Machine-learning estimates, not calculations

{"formula": "HfO2", "sg": "Pca21", "case": "As on O's site next to Ta on Hf's site", "xc": "surrogate DFT-HSE06", "association energy (Fermi level at the host's own trapped hole's level, positive if bound) [eV]": -0.88}
{"formula": "3C-silicon carbide", "sg": "F4̄3m, No. 216", "case": "nearest-neighbor Ge_Si–Fᵢ pair", "xc": "ML-DFT-HSE06", "remark": "shallow levels aren't counted", "(+/-) thermodynamic transition level above the valence band edge [eV]": 0.78}
{"formula": "alpha-tin monoxide", "case": "nearest-neighbor N_O–Feᵢ pair", "xc": "estimated DFT-HSE06", "association energy ((N_O–Feᵢ)[+] from N_O[-] + Feᵢ[2+], positive if bound) [eV]": 0.94}
{"formula": "CuAu-I ordered InGaAs₂", "sg": "P4̄m2, No. 115", "case": "nearest-neighbor Y_In–Nᵢ pair, long-range-ordered alloy", "xc": "ML-estimated DFT-HSE06", "remark": "shallow levels aren't counted", "(0/-) thermodynamic transition level above the valence band edge [eV]": 0.49}
{"formula": "cubic BAs", "sg": "F-43m", "case": "Sn on B's site next to Ta on B's site", "xc": "ML-DFT-HSE06", "remark": "shallow levels aren't counted", "(2+/+) thermodynamic transition level below the conduction band edge [eV]": 0.98}
{"formula": "tetragonal strontium titanate", "case": "nearest-neighbor P_Sr–Ta_Ti pair", "xc": "ML-estimated DFT-HSE06", "remark": "shallow levels aren't counted", "(4+/2+) thermodynamic transition level above the valence band edge [eV]": 1.89}
{"formula": "wurtzite aluminum nitride", "case": "interstitial cadmium diffusion, 2+ charge state", "xc": "surrogate DFT-HSE06", "migration barrier [eV]": 0.95}
{"formula": "diamond-cubic germanium", "sg": "Fd3̄m, No. 227", "case": "nearest-neighbor Si_Ge–Beᵢ pair", "xc": "estimated DFT-HSE06", "remark": "shallow levels aren't counted", "(2+/0) thermodynamic transition level above the valence band edge [eV]": 0.24}